Interstitial Te in Mg5TeS4 (I4/mmm) was studied in ML-r2SCAN with HSE06 band edges (remark: further charges may be stable), where its (+1/0) thermodynamic transition level above the valence band edge equals 0.73 eV.
Within ML-DD-RSH-CAM, S vacancy in Mg5Te4S (Immm) (remark: further charges may be stable) is found to have a (+1/0) thermodynamic transition level above the valence band edge of 1.45 eV.
Cl incorporated on the O sublattice (ClO) in MgCdO₂ (Cm) was studied in ML-HSE06 hybrid DFT (remark: further charges may be stable), where its (+1/0) thermodynamic transition level above the valence band edge equals 2.36 eV.
Te incorporated on the N sublattice (TeN) in Zr₂N₂Se (P6₃/mmc) was studied in ML-r2SCAN with HSE06 band edges (remark: further charges may be stable), where its (+1/0) thermodynamic transition level above the valence band edge equals 1.16 eV.
Within ML-HSE06 hybrid DFT, F incorporated on the Te sublattice (FTe) in K₄BaCu₂Te₄ (P2₁) (remark: further charges may be stable) is found to have a (+1/0) thermodynamic transition level above the valence band edge of 1.49 eV.
Within ML-r2SCAN with HSE06 band edges, La incorporated on the Ca sublattice (LaCa) in CaGa₂As₂ (R3̄m) (remark: further charges may be stable) is found to have a (+1/0) thermodynamic transition level above the valence band edge of 0.41 eV.
Th incorporated on the Al sublattice (ThAl) in AlN (P6₃mc) was studied in ML-DD-RSH-CAM (remark: further charges may be stable), where its (+1/0) thermodynamic transition level above the valence band edge equals 5.66 eV.
Within ML-HSE06 hybrid DFT, a Sr interstitial (Srᵢ) in SrY₂C₂ (P3̄m1) (remark: further charges may be stable) is found to have a (+1/0) thermodynamic transition level above the valence band edge of 1.10 eV.